Estimated by a model fitted to DFT

{"compound": "film of TmTl(100) on InP(100)", "method": "surrogate r2SCAN+rVV10", "remark": "this method failed a lab check: work of separation", "W_sep [J/m^2]": 2.9}